Estimates for ideal, clean interfaces

ML-r2SCAN+rVV10 run on Fm-3m La(111) on Pm-3m MgPd(100) finished: interfacial work of separation = 3.2 J m⁻²
ML-r2SCAN+rVV10 run on YPt3(111)/AlInP2(100) [zincblende (110)] (remark: this method failed a lab check: work of separation) finished: interfacial work of separation = 2.21 J m⁻²
ML-r2SCAN+rVV10 run on Cu3NbS4(110)/NaMgF3(001) finished: interfacial work of separation = 0.66 J m⁻²
ML-r2SCAN+rVV10 run on P4/mmm FeNi(101) on Pnma TiSi(110) finished: interfacial work of separation = 3.29 J m⁻²
ML-r2SCAN+rVV10 run on NaBr(100)/BeS(100) finished: interfacial work of separation = 0.43 J m⁻²
ML-r2SCAN+rVV10 run on Pd(100)/SrF2(110) (remark: this method failed a lab check: work of separation) finished: interfacial work of separation = 0.65 J m⁻²
ML-r2SCAN+rVV10 run on Nb3B2(100)/β-Co(111) finished: interfacial work of separation = 4.62 J m⁻²
ML-r2SCAN+rVV10 run on NiSi2(110)/ZrGe2(021) finished: interfacial work of separation = 1.87 J m⁻²
ML-r2SCAN+rVV10 run on P21/c TaON(100) on P2/c InTaO4(010) finished: interfacial work of separation = 1.68 J m⁻²
ML-r2SCAN+rVV10 run on Pm-3m FeNi3(100) on Fm-3m SrTe(100) (remark: this method failed a lab check: work of separation) finished: interfacial work of separation = 1.27 J m⁻²
ML-r2SCAN+rVV10 run on Fm-3m Al(100) on Fm-3m CsF(100) (remark: this method failed a lab check: work of separation) finished: interfacial work of separation = 0.25 J m⁻²
ML-r2SCAN+rVV10 run on P63/mmc Zr2InN(10-10) on P-3m1 Tm2O2S(0001) (remark: this method failed a lab check: work of separation) finished: interfacial work of separation = 1.41 J m⁻²